Surrogate-model predictions

Compound; Symmetry; System; Theory; Remark; Result
monoclinic HfO2; P21/c, No. 14; Si substitutional on Hf neighboring an As substitutional on O; ML-HSE06; -; association energy for As(O)^{5+} + Si(Hf)^{0} -> (As(O)–Si(Hf))^{5+} (positive means attraction) 3.03 eV
2H-WSe2; P63/mmc, No. 194; Se vacancy neighboring a Ti substitutional on W; estimated HSE06; -; association energy for neutral defects (positive means attraction) 0.38 eV
Al1 N1; -; Sr substitutional on Al neighboring a B substitutional on Al; ML-predicted HSE06; -; association energy for B(Al)^{0} + Sr(Al)^{1+} -> (B(Al)–Sr(Al))^{1+} (positive means attraction) 1.15 eV
low quartz (SiO2); -; interstitial K atom neighboring a Be substitutional on Si; ML-predicted HSE06; shallow levels aren't counted; acceptor ionization energy (0/1-) 2.08 eV
bixbyite Y2O3; -; Cl substitutional on O neighboring a Be substitutional on Y; estimated HSE06; -; association energy for Be(Y)^{1-} + Cl(O)^{0} -> (Be(Y)–Cl(O))^{1-} (positive means attraction) 1.63 eV
monoclinic ZrO2; P21/c; C on Zr's site next to Cd on Zr's site; surrogate HSE06; shallow levels aren't counted; E(4-/6-) - E_VBM 5.17 eV
Ga2 O3; C2/m, No. 12; Hf(i) migration, β-phase, +2 charge state; ML-HSE06; -; migration barrier 1.89 eV
4H-SiC; -; P substitutional on C neighboring a N substitutional on Si; ML-estimated HSE06; shallow levels aren't counted; E(2+/1+) - E_VBM 1.14 eV
2H-MoS2; P63/mmc, No. 194; W substitutional on Mo neighboring an Al substitutional on Mo; ML-HSE06; shallow levels aren't counted; E(1-/2-) - E_VBM 0.51 eV
Ga1 N1; -; native N interstitial neighboring an interstitial Cl atom; ML-HSE06; -; association energy for Cl(i)^{1+} + N(i)^{0} -> (Cl(i)–N(i))^{1+} (positive means attraction) 1.22 eV
wurtzite BeO; P63mc; C on O's site next to Mg on Be's site; ML-estimated HSE06; -; association energy for C(O)^{1-} + Mg(Be)^{0} -> (C(O)–Mg(Be))^{1-} (positive means attraction) 0.51 eV
Hf1 O4 Zr1; Pc, No. 7; interstitial Fe atom neighboring an Y substitutional on Zr, alloy in an ordered configuration; ML-predicted HSE06; -; association energy for n-type limit, E_F = E_c (positive means attraction) 0 eV